Estimates, from a fitted model

For each compound: ML-estimated formation enthalpy per atom [eV per atom]; ML-estimated polycrystalline bulk modulus [gigapascals]; ML-estimated melting point [K]
BeSeO4 (I-4) is -1.55 32 935
Ba₂AlFe is -0.07 19 865
titanium(IV) nitride is -1.55 250 2238
LiBH₂CO₅ is -1.84 31 663
CsZnBr₃ is -1.60 12 681
RbTi₃ is 0.10 29 1206
In5AlSb6 is -0.17 49 858
Cs2PdI4 is -1.14 9 695
Ba₆SrIr₃SeO₁₆ is -2.23 100 1733
La₃Si₄ is -0.77 76 1677
nickel pernitride (Pa-3) is 0.22 230 1308
KHgBr₃ is -1.17 17 570
bismuth selenochloride is -0.67 30 804
CeC is -0.47 90 2133
AlN₂ is -0.80 270 1718
PdP is -0.49 140 1154